Approximate values from a learned model for known or invented materials (not simulated directly).

Calculations on amorphous aluminum-boron-carbon (3 at.% Al, 25 at.% B and 72 at.% C, mass density 2.778 g cm⁻³) with ML-r2SCAN+rVV10 (remark: a learned potential made the glass) yield a tensile modulus of 448 GPa.